Output of a DFT surrogate for materials that may not exist (not first-principles results).

Within ML-r²SCAN+rVV10, monolayer SnSe on Td-MoTe2 is found to have a unrelaxed work of separation of 0.36 J/m².
Within ML-r²SCAN, LaSbO3 [P21/m] is found to have a bulk modulus of 85 GPa.
triclinic Fe2Nb10Gd12Ca3O49 [P-1] was studied in ML-HSE, where its electronic permittivity equals 4.62.
Within ML-r²SCAN with HSE06 band edges, a phosphorus atom occupying an oxygen lattice site in monoclinic Zn2As2O7 [C2/c] (at the allowed chemical potentials that minimize its formation energy) (remark: further charges may be stable) is found to have a formation energy with Fermi level in mid gap of 5.68 eV.